Estimates, from a fitted model

For each compound: ML-estimated C11 [GPa]; ML-estimated heat of formation [eV/atom]; ML-estimated atomic volume [Å^3]; ML-estimated Young's modulus [GPa]; ML-estimated Vickers hardness [GPa]
Rb2SeBr4.5F1.5 20.6 -1.30 30.4 18 0.76
Ga₃AgNb₅ 278 -0.23 16.78 220 7.0
HClO₃ 25.1 -0.28 12.85 19 1.2
Mn₃Al₂(GeO₄)₃ 286 -2.44 10.37 210 12
CeMn₃ 115 -0.16 17.16 100 4.1
Pr2MnNb6O20 259 -2.98 12.66 180 7.8
Mn₂TlH₁₂Br₄N₅ 34.0 -0.57 14.03 24 0.9
YPd₂N₂C 172 -0.60 13.96 110 5.7
YRu₄Sb₁₂ 176 -0.33 23.2 130 4.8
Cu0.03Ni0.97 261 -0.01 10.94 210 1.3
Ta₀.₂₈W₀.₇₂ 453 -0.10 16.39 340 6.3
NiH₂ 222 0.01 5.85 160 4.7
Ag3Ni [Fm-3m] 145 0.13 15.47 100 1.7
Na₀.₁Li₀.₉Cl 50 -2.12 17.77 47 0.39
Mg₀.₉₉Mn₀.₀₁O₂H₂ 159 -1.92 8.19 90 3.8
Sr(HSe)₂ 35.8 -0.96 22.4 24 1.1
SrRu₀.₄₉Mn₀.₅₁O₃ 247 -2.33 11.87 160 11
V₀.₆Mn₀.₄ 241 -0.23 12.72 210 6.9
CuF 76 -1.20 13.38 37 1.3
NbN₂ 609 -0.73 9.64 490 24
HfBi₃ 94 -0.25 28.4 56 1.3
Fe₂S₃ 87 -0.54 15.86 100 3.0
Cs3Li4Mn2Cu3Br17 28.1 -1.34 28.8 17 1.2
Ti₃PbO₇ 207 -2.92 12.02 180 6.7